Learned estimates of DFT results for real and hypothetical materials (not calculations).

Q: What does ML-r²SCAN give for C10H10O6 (space group C2/c)?
A: The CBM effective mass is 4.5 m0.